Estimated by a model fitted to DFT

formula & space group & system & functional & remark & result \\
\hline
monoclinic HfO2 & P21/c & nearest-neighbor pair of Te on the O site and a Si atom occupying a Hf site & ML-HSE06 & shallow levels aren't counted & +2/0 transition level relative to the CBM (downward) 3.57 eV \\
diamond (C) & - & nearest-neighbor pair of P replacing a C atom and In on the C site & estimated HSE06 & shallow levels aren't counted & distance of the +1/0 level below the conduction band 4.29 eV \\
anatase TiO2 & I41/amd & hydrogen atom at an interstitial site beside an extra, interstitial carbon atom & surrogate HSE06 & shallow levels aren't counted & ε(+1/0) measured down from the conduction band edge 0.18 eV \\
rutile SnO2 & - & nearest-neighbor pair of In in place of one Sn atom and Ge at a Sn site & ML-estimated HSE06 & shallow levels aren't counted & CBM-referenced depth of ε(0/-1) 1.98 eV \\
InGaZnO4 & P2/m & complex of Sb at a site normally held by Ga and the Sn_Ga substitutional defect at nearest-neighbour separation, an ordered alloy & estimated HSE06 & shallow levels aren't counted & transition level below conduction band (+3/+2) 0.09 eV \\
monoclinic ZrO2 & - & first-neighbour pair formed by the Zn-on-Zr substitution and Ti substituting for Zr & estimated HSE06 & shallow levels aren't counted & distance of the -2/-3 level below the conduction band 1.01 eV \\
α-quartz SiO2 & - & C_Si-Na_Si pair & estimated HSE06 & shallow levels aren't counted & -1/-2 transition level relative to the CBM (downward) 4.35 eV \\
Hf0.5Zr0.5O2 in hafnia's polar orthorhombic form, with Hf and Zr in alternate (001) planes & - & complex of Ba replacing a Hf atom and In substituting for Zr & ML-estimated HSE06 & shallow levels aren't counted & 0/-1 thermodynamic level below the CBM 4.64 eV \\